Estimates for ideal, clean interfaces

estimated r2SCAN+rVV10 run on rhombohedral BaTiO3 (11-20)/cubic GaN (110) interface finished: ideal work of separation (W_sep) = 1.27 J m⁻²
estimated r2SCAN+rVV10 run on cubic BAs (110)/trirutile Bi2MgO6 (100) interface finished: ideal work of separation (W_sep) = 3.97 J m⁻²
estimated r2SCAN+rVV10 run on hexagonal Mg (10-10)/orthorhombic ScGe (111) interface finished: ideal work of separation (W_sep) = 1.36 J m⁻²
estimated r2SCAN+rVV10 run on monoclinic TaSe3 (10-2)/rhombohedral Sb2Te2Se (0001) interface (remark: this method failed a lab check: work of separation) finished: ideal work of separation (W_sep) = 0.22 J m⁻²
estimated r2SCAN+rVV10 run on anti-Ruddlesden-Popper Ca4P2O (001)/orthorhombic InBr (010) interface finished: ideal work of separation (W_sep) = 0.75 J m⁻²
estimated r2SCAN+rVV10 run on A15 Nb3Te (110)/cubic CsBr (110) interface (remark: this method failed a lab check: work of separation) finished: ideal work of separation (W_sep) = 0.72 J m⁻²
estimated r2SCAN+rVV10 run on TaN-ended ε-Fe2N-structured Ta2N (10−11) with a CuPd (110) overlayer (remark: this method has passed no lab check, and failed one on pairs that react) finished: separation work = 3.16 J m⁻²
estimated r2SCAN+rVV10 run on Pm-3m CoAl(100) on Pa-3 ZnSe2(100) (remark: this method failed a lab check: work of separation) finished: ideal work of separation (W_sep) = 3.4 J m⁻²
estimated r2SCAN+rVV10 run on cubic ZrRh3 (100)/tetragonal Ba2HfS4 (001) interface (remark: this method failed a lab check: work of separation) finished: ideal work of separation (W_sep) = 1.67 J m⁻²
estimated r2SCAN+rVV10 run on fcc Pt (111)/rhombohedral CaPdF6 (11-20) interface (remark: this method failed a lab check: work of separation) finished: ideal work of separation (W_sep) = 1.13 J m⁻²
estimated r2SCAN+rVV10 run on hexagonal SrCuAs (0001)/hexagonal MoTe2 (0001) interface finished: ideal work of separation (W_sep) = 0.7 J m⁻²
estimated r2SCAN+rVV10 run on orthorhombic VB (010)/cubic Mg3NF3 (100) interface (remark: this method failed a lab check: work of separation) finished: ideal work of separation (W_sep) = 3.23 J m⁻²
estimated r2SCAN+rVV10 run on R-3m Ti5Al2C3(0001) on R-3m TlBiTe2(0001) (remark: this method failed a lab check: work of separation) finished: ideal work of separation (W_sep) = 2.3 J m⁻²
estimated r2SCAN+rVV10 run on fcc Co (100)/chalcopyrite AgAlTe2 (110) interface (remark: this method failed a lab check: work of separation) finished: ideal work of separation (W_sep) = 1.58 J m⁻²
estimated r2SCAN+rVV10 run on cubic TaN (100)/orthorhombic TiGe2 (010) interface finished: ideal work of separation (W_sep) = 2.07 J m⁻²
estimated r2SCAN+rVV10 run on tetragonal AlGaAs2 (001) [zincblende (100)]/tetragonal SrWO4 (001) interface finished: ideal work of separation (W_sep) = 0.76 J m⁻²
estimated r2SCAN+rVV10 run on cubic Ir (110)/tetragonal MnIr (112) interface finished: ideal work of separation (W_sep) = 6.26 J m⁻²
estimated r2SCAN+rVV10 run on tetragonal SrGa4 (101)/cubic TiW (100) [bcc (100)] interface finished: ideal work of separation (W_sep) = 3.28 J m⁻²
estimated r2SCAN+rVV10 run on tetragonal NbPd3 (001)/orthorhombic Cu3Sn (001) interface finished: ideal work of separation (W_sep) = 3.34 J m⁻²
estimated r2SCAN+rVV10 run on hexagonal NiSb (10-10)/tetragonal Mo5Si3 (100) interface finished: ideal work of separation (W_sep) = 2.55 J m⁻²
estimated r2SCAN+rVV10 run on tetragonal Mo3B2 (100)/stannite Cu2CdSnTe4 (001) interface (remark: this method failed a lab check: work of separation) finished: ideal work of separation (W_sep) = 2.52 J m⁻²
estimated r2SCAN+rVV10 run on half-Heusler YNiSb (100)/cubic RbCaF3 (100) interface finished: ideal work of separation (W_sep) = 0.88 J m⁻²
estimated r2SCAN+rVV10 run on bcc V (110)/cubic Nb3Sn (100) interface finished: ideal work of separation (W_sep) = 4.24 J m⁻²
estimated r2SCAN+rVV10 run on I4/mmm VNi3(101) on Fd-3m LiGa(110) finished: ideal work of separation (W_sep) = 3.31 J m⁻²
estimated r2SCAN+rVV10 run on hexagonal BaNiO3 (11-20)/cubic K2SnCl6 (110) interface finished: ideal work of separation (W_sep) = 0.72 J m⁻²
estimated r2SCAN+rVV10 run on berlinite-structured GaPO4 (01−12) with an Ag (111) overlayer (remark: this method failed a lab check: a work of adhesion's change between two substrates) finished: separation work = 0.39 J m⁻²
estimated r2SCAN+rVV10 run on P6/mmm YCu5(11-21) on Pnnm Pd2B(010) finished: ideal work of separation (W_sep) = 3.19 J m⁻²
estimated r2SCAN+rVV10 run on trigonal PtSe2 (0001)/fcc Pd (111) interface finished: ideal work of separation (W_sep) = 1.79 J m⁻²
estimated r2SCAN+rVV10 run on scheelite-structured LiYF4 (101) with a Li (110) overlayer (remark: this method failed a lab check: a work of adhesion's change between two substrates) finished: separation work = 0.73 J m⁻²
estimated r2SCAN+rVV10 run on Imma BaAg2(011) on P42/mnm TaO2(101) finished: ideal work of separation (W_sep) = 0.98 J m⁻²
estimated r2SCAN+rVV10 run on hexagonal Zn (10-10)/trigonal CaMg2N2 (0001) interface (remark: this method failed a lab check: work of separation) finished: ideal work of separation (W_sep) = 1.01 J m⁻²
estimated r2SCAN+rVV10 run on tetragonal TiGa3 (112)/tetragonal Nb5Si3 (100) interface finished: ideal work of separation (W_sep) = 3.93 J m⁻²